Machine-learning estimates, not calculations

[ML-estimated HSE06 hybrid DFT] beta-gallia, gallium divacancy (remark: shallow levels aren't counted): ε(−3/−4) − Ev = 2.5 eV